# Neural-network predictions for known or invented materials (not simulated directly)

We ran ML-hybrid DFT (HSE06) on BrCl₂GeITl₂ (I4mm) and found that its estimated lowest direct energy gap with spin–orbit effects is 1.65 eV.

When BBiS₄Sn (P2₁) is calculated with ML-r2SCAN+rVV10, the estimated lowest direct energy gap with spin–orbit effects is 1.68 eV.

We ran ML-hybrid DFT (HSE06) on GaS₄SrY (P2₁/m) and found that its estimated lowest direct energy gap with spin–orbit effects is 2.53 eV.

When Al4Se3S (P63mc) is calculated with ML-GW (G0W0 from r2SCAN), the estimated lowest direct energy gap with spin–orbit effects is 3.52 eV.

When Cs2RuH8 (P-1) is calculated with ML-DFT (r2SCAN), the estimated lowest direct energy gap with spin–orbit effects is 3.32 eV.

When Tl3Sc2PS6 (C2/m) is calculated with ML-DFT (r2SCAN), the estimated lowest direct energy gap with spin–orbit effects is 1.06 eV.

We ran ML-hybrid DFT (HSE06) on K₂Se₃Zr (Cmm2) and found that its estimated lowest direct energy gap with spin–orbit effects is 2.06 eV.

We ran ML-r2SCAN+rVV10 on Cl₄LiLu (R3̄) and found that its estimated lowest direct energy gap with spin–orbit effects is 5.40 eV.

We ran ML-hybrid DFT (HSE06) on BiFrO₅Ra₂ (R3̄) and found that its estimated lowest direct energy gap with spin–orbit effects is 2.70 eV.

We ran ML-r2SCAN+rVV10 on K6MgCl8 (Fm-3m) and found that its estimated lowest direct energy gap with spin–orbit effects is 5.60 eV.

We ran ML-hybrid DFT (HSE06) on Br₆CdInRb (P312) and found that its estimated lowest direct energy gap with spin–orbit effects is 3.84 eV.

We ran ML-r2SCAN+rVV10 on Ac₂PbS₄ (I4̄2d) and found that its estimated lowest direct energy gap with spin–orbit effects is 2.47 eV.

We ran ML-r2SCAN+rVV10 on InP₂Se₆Tb (P1̄) (remark: 4f levels left out) and found that its estimated lowest direct energy gap with spin–orbit effects is 1.46 eV.

We ran ML-DFT (r2SCAN) on Cr₂Cs₃H₉ (P6₃/mmc) and found that its estimated lowest direct energy gap with spin–orbit effects is 3.19 eV.

When FrNaF2 (C2/c) is calculated with ML-hybrid DFT (HSE06), the estimated lowest direct energy gap with spin–orbit effects is 6.92 eV.

When NaLiSr2I6 (R3) is calculated with ML-hybrid DFT (HSE06), the estimated lowest direct energy gap with spin–orbit effects is 4.79 eV.